Estimated by a model fitted to DFT

compound & space group & case & method & remark & result \\
\hline
bixbyite Sc2O3 & - & silver–silicon defect pair (Ag_Sc–Si_Sc) & estimated HSE06 hybrid DFT & shallow levels aren't counted & trap level Et − Ev (-/3-) 5.37 eV \\
baddeleyite-type HfO2 & - & iron–indium defect pair (Fe_Hf–In_Hf) & estimated HSE06 hybrid DFT & shallow levels aren't counted & acceptor ionization energy (0/-) 0.98 eV \\
β-Ga2O3 & C2/m, no. 12 & copper–nitrogen defect pair (Cu_Ga–N_O) & ML-estimated HSE06 hybrid DFT & shallow levels aren't counted & trap level Et − Ev (4+/3+) 0.44 eV \\
hexagonal BN & - & carbon–nickel defect pair (C_N–Ni_i) & ML-estimated HSE06 hybrid DFT & shallow levels aren't counted & trap level Et − Ev (+/0) 1.98 eV \\
3C-GaP & - & sulfur–potassium defect pair (S_P–K_i) & surrogate HSE06 hybrid DFT & shallow levels aren't counted & trap level Et − Ev (2+/0) 2.06 eV \\
4H-SiC & - & arsenic–sulfur defect pair (As_Si–S_C) & ML-predicted HSE06 hybrid DFT & shallow levels aren't counted & trap level Et − Ev (2+/+) 1.52 eV \\
rutile GeO2 & P42/mnm & Fe on Ge's site next to interstitial F & estimated HSE06 hybrid DFT & shallow levels aren't counted & acceptor ionization energy (0/-) 1.28 eV \\
bixbyite In2O3 & - & germanium–manganese defect pair (Ge_In–Mn_i) & ML-predicted HSE06 hybrid DFT & shallow levels aren't counted & trap level Et − Ev (4+/3+) 0.94 eV \\
MgO & Fm-3m, no. 225 & carbon–indium defect pair (C_Mg–In_Mg) & estimated HSE06 hybrid DFT & shallow levels aren't counted & trap level Et − Ev (2-/3-) 6.09 eV \\
cubic Y2O3 & Ia-3, no. 206 & cadmium–tin defect pair (Cd_Y–Sn_Y) & ML-estimated HSE06 hybrid DFT & shallow levels aren't counted & trap level Et − Ev (2-/3-) 5.64 eV \\
tetragonal TiSrO3 & I4/mcm, no. 140 & cadmium–lanthanum defect pair (Cd_Sr–La_Ti) & ML-HSE06 hybrid DFT & shallow levels aren't counted & trap level Et − Ev (+/0) 0.64 eV \\
α-Al2O3 & R-3c & Ge on Al's site next to Mn on Al's site & ML-estimated HSE06 hybrid DFT & shallow levels aren't counted & trap level Et − Ev (+/0) 2.96 eV \\